Estimated by a model fitted to DFT

## tetragonal TiSrO3, Cu–Sb defect pair (Cu_i–Sb_Sr)
ML-HSE06 results
association energy for EF = Ev + Eg/2 (positive = bound): 0.35 eV

## ZnO, Nb–Mg defect pair (Nb_Zn–Mg_Zn)
ML-predicted HSE06 results
association energy for Mg_Zn⁰ + Nb_Zn⁺³ → (Mg_Zn–Nb_Zn)⁺³ (positive = bound): 0 eV

## InP, Fe–Ca defect pair (Fe_i–Ca_In)
surrogate HSE06 results
association energy for Ca_In⁻¹ + Fe_i⁰ → (Ca_In–Fe_i)⁻¹ (positive = bound): 0.21 eV

## 4H-SiC (P63mc), Si on C's site next to interstitial Cr
estimated HSE06 results
association energy for Si_C⁰ + Cr_i⁺¹ → (Si_C–Cr_i)⁺¹ (positive = bound): 0.71 eV

## β-Ga2O3 (No. 12), Cl–As defect pair (Cl_O–As_Ga)
surrogate HSE06 results
association energy for As_Ga⁺² + Cl_O⁺¹ → (As_Ga–Cl_O)⁺³ (positive = bound): -1.03 eV

## molybdenite (MoS2) (No. 194), Mg–Ga defect pair (Mg_Mo–Ga_Mo)
ML-HSE06 results
association energy for neutral pair from neutral constituents (positive = bound): 0.95 eV

## monoclinic ZrO2 (No. 14), I–Cl defect pair (I_O–Cl_O)
surrogate HSE06 results
association energy for Cl_O⁰ + I_O⁻¹ → (Cl_O–I_O)⁻¹ (positive = bound): 0.6 eV

## 2H-WSe2, O–O defect pair (O_i–O_Se)
estimated HSE06 results
association energy for neutral pair from neutral constituents (positive = bound): 0.52 eV

## alpha-SnO, Co–Y defect pair (Co_i–Y_Sn)
ML-HSE06 results
association energy for Y_Sn⁺¹ + Co_i⁺¹ → (Y_Sn–Co_i)⁺² (positive = bound): -0.15 eV

## diamond-cubic Ge (Fd-3m), Zn on Ge's site next to interstitial H
ML-HSE06 results
association energy for p-type limit, EF = Ev (positive = bound): 1.1 eV

## Si, Fe–C defect pair (Fe_i–C_i)
ML-estimated HSE06 results
association energy for p-type limit, EF = Ev (positive = bound): 0.76 eV

## GaSb, Cl–Ge defect pair (Cl_i–Ge_Ga)
ML-predicted HSE06 results
association energy for neutral pair from neutral constituents (positive = bound): 0.75 eV

## cassiterite (SnO2), complex formed by a vanadium interstitial and a Fe atom occupying a Sn lattice site
estimated HSE06 results
association energy for n-type limit, EF = Ec (positive = bound): 0.65 eV

## α-Al2O3, Ti–I defect pair (Ti_Al–I_O)
surrogate HSE06 results
association energy for I_O⁺³ + Ti_Al⁺¹ → (I_O–Ti_Al)⁺⁴ (positive = bound): -0.68 eV

## c-BAs, Ge–C defect pair (Ge_B–C_As)
ML-estimated HSE06 results
association energy for neutral pair from neutral constituents (positive = bound): 2.83 eV

## cubic diamond (C), Zn–Si defect pair (Zn_C–Si_C)
ML-predicted HSE06 results
association energy for Si_C⁰ + Zn_C⁺¹ → (Si_C–Zn_C)⁺¹ (positive = bound): 1.15 eV

## CdTe, Sr–Ge defect pair (Sr_Cd–Ge_Cd)
surrogate HSE06 results
association energy for Ge_Cd⁺² + Sr_Cd⁰ → (Ge_Cd–Sr_Cd)⁺² (positive = bound): 0.16 eV

## HfO2 (Pca21), Br on O's site next to P on O's site
ML-predicted HSE06 results
association energy for Fermi level at the host's own trapped hole's level (positive = bound): -1.6 eV

## GaN, Co–Be defect pair (Co_i–Be_i)
ML-estimated HSE06 results
association energy for p-type limit, EF = Ev (positive = bound): -1.56 eV

## alpha-quartz SiO2, F–P defect pair (F_i–P_O)
ML-HSE06 results
association energy for P_O⁺¹ + F_i⁰ → (P_O–F_i)⁺¹ (positive = bound): 3.94 eV

## GaAs, Cr–P defect pair (Cr_i–P_As)
ML-predicted HSE06 results
association energy for P_As⁰ + Cr_i⁺¹ → (P_As–Cr_i)⁺¹ (positive = bound): 0.14 eV

## tungstenite (WS2) (No. 194), vacancy–Ag defect pair (V_W–Ag_W)
estimated HSE06 results
association energy for Ag_W⁻¹ + V_W⁻¹ → (Ag_W–V_W)⁻² (positive = bound): 1.39 eV

## bixbyite In2O3, Ga–B defect pair (Ga_In–B_In)
surrogate HSE06 results
association energy for B_In⁰ + Ga_In⁰ → (B_In–Ga_In)⁰ (positive = bound): 0.03 eV

## A-La2O3, Te–Lu defect pair (Te_O–Lu_La)
estimated HSE06 results
association energy for Lu_La⁰ + Te_O⁰ → (Lu_La–Te_O)⁰ (positive = bound): 0.62 eV

## ZnGaInO4 (No. 10), Sr–In defect pair (Sr_Zn–In_O), modeled as an ordered alloy
ML-HSE06 results
association energy for In_O⁺³ + Sr_Zn⁰ → (In_O–Sr_Zn)⁺³ (positive = bound): 0.67 eV

## beta-Si3N4 (P63/m), C on Si's site next to Cd on Si's site
ML-HSE06 results
association energy for C_Si⁻² + Cd_Si⁻² → (C_Si–Cd_Si)⁻⁴ (positive = bound): -0.87 eV

## zinc-blende GaP (F-43m), Hf on Ga's site next to interstitial Ni
ML-estimated HSE06 results
association energy for Hf_Ga⁺¹ + Ni_i⁺¹ → (Hf_Ga–Ni_i)⁺² (positive = bound): -0.29 eV

## zinc blende Si0.5Ge0.5 (No. 216), K–C defect pair (K_i–C_Si), modeled as an ordered alloy
estimated HSE06 results
association energy for EF = Ev + Eg/2 (positive = bound): 0.03 eV

## HfZrO4 (Pc), Ga on Zr's site next to P on O's site, an ordered alloy
ML-estimated HSE06 results
association energy for Ga_Zr⁻¹ + P_O⁺⁷ → (Ga_Zr–P_O)⁺⁶ (positive = bound): 2.87 eV

## ceria (CeO2), Ga–B defect pair (Ga_Ce–B_Ce)
ML-estimated HSE06 results
association energy for B_Ce⁺¹ + Ga_Ce⁺¹ → (B_Ce–Ga_Ce)⁺² (positive = bound): 1.13 eV

## cubic Y2O3 (No. 206), Ta–P defect pair (Ta_Y–P_Y)
ML-HSE06 results
association energy for P_Y⁰ + Ta_Y⁺¹ → (P_Y–Ta_Y)⁺¹ (positive = bound): 1.02 eV

## ZnSe, I–Ga defect pair (I_Se–Ga_Zn)
estimated HSE06 results
association energy for Ga_Zn⁺¹ + I_Se⁺¹ → (Ga_Zn–I_Se)⁺² (positive = bound): -0.43 eV